Estimated by a model fitted to DFT

| Compound | Theory | Remark | Result |
|---|---|---|---|
| lanthanum oxide (0001) (A-type sesquioxide structure) covered by titanium nitride (001) | surrogate r²SCAN+rVV10 | this method failed a lab check: a work of adhesion's change between two substrates | ideal work of separation (W_sep) 1.02 J m-2 |
| hexagonal carbon(0001) deposited on orthorhombic Ge2ON2(100) | surrogate r²SCAN+rVV10 | this method failed a lab check: work of separation | separation work 0.36 J m-2 |
| perovskite Ti3AlC(100) deposited on cubic lanthanum antimonide (100) | surrogate r²SCAN+rVV10 | - | separation work 1.61 J m-2 |
| tungsten disilicide (101) (molybdenum disilicide structure) covered by rhodium(001) | surrogate r²SCAN+rVV10 | this method has passed no lab check, and failed one on pairs that react | ideal work of separation (W_sep) 5.03 J m-2 |
| β-Mo2N(101) deposited on fcc aluminum(111) | surrogate r²SCAN+rVV10 | - | separation work 4.64 J m-2 |
| C2/m Nb2Se(100) on P21/m MoTe2(001) | surrogate r²SCAN+rVV10 | - | separation work 0.92 J m-2 |
| tetragonal CoPt(100) deposited on cubic sodium chloride (110) | surrogate r²SCAN+rVV10 | this method failed a lab check: work of separation | separation work 0.93 J m-2 |
| Sc-terminated scandium diboride (0001) (aluminium diboride structure) covered by silver(111) | surrogate r²SCAN+rVV10 | this method has passed no lab check, and failed one on pairs that react | ideal work of separation (W_sep) 2.75 J m-2 |